Surrogate-model predictions

1. monoclinic HfO2, strontium at a hafnium site beside barium substituting for hafnium: ML-HSE06 pair binding energy for a Fermi level at mid-gap -0.38 eV
2. 2H-MoS2, Sb substituting for Mo next to Zn at a Mo site: ML-HSE06 Fermi-level-dependent binding energy at mid-gap -0.3 eV
3. α-quartz SiO2, Cd_Si-Na_Si complex: ML-HSE06 (remark: shallow levels aren't counted) transition level above valence band (-3/-4) 4.51 eV
4. monoclinic ZrO2 (P21/c), substitutional In on the Zr site in the first coordination shell of Ge on the Zr sublattice: ML-estimated HSE06 binding energy associated with Ge_Zr(0) + In_Zr(-1) → Ge_Zr–In_Zr(-1) 0.2 eV
5. bulk hexagonal BN, complex of the F_i defect and La on the B sublattice at nearest-neighbour separation: estimated HSE06 binding energy (positive if they attract) (La_B(+1) + F_i(-1) → La_B–F_i(0)) 2.93 eV
6. α-Al2O3, first-neighbour pair formed by C substituting for O and a single Fe atom replacing Al: ML-estimated HSE06 stabilization energy of the pair in C_O(+1) + Fe_Al(0) → C_O–Fe_Al(+1) 1.81 eV
7. wurtzite AlN, vacancy of N next to a vacancy of N: ML-HSE06 binding energy of the complex formed via v_N(-1) + v_N(-1) → v_N–v_N(-2) 0.97 eV
8. HfZrO4 (Pc), Al on Zr's site next to interstitial Li, an ordered alloy: ML-HSE06 (remark: shallow levels aren't counted) 0/-1 ionization level above the VBM 5.52 eV
9. MgO, Sb substituting Mg and migrating via a Mg vacancy in the +1 charge state, rock-salt: surrogate r2SCAN migration energy 3.28 eV
10. 4H-SiC, Ge_Si-Fe_i complex: ML-estimated HSE06 (remark: shallow levels aren't counted) transition level for +2/+1 relative to the VBM 0.36 eV
11. bixbyite In2O3 (Ia-3), Fe on In's site next to Zn on In's site: ML-estimated HSE06 binding energy of the complex formed via Fe_In(0) + Zn_In(-1) → Fe_In–Zn_In(-1) 0.05 eV
12. monoclinic Ga2O3, F at an interstitial site as a nearest neighbour of Cd at a site normally held by Ga: estimated HSE06 binding energy (positive if they attract) (between neutral defects) 0.67 eV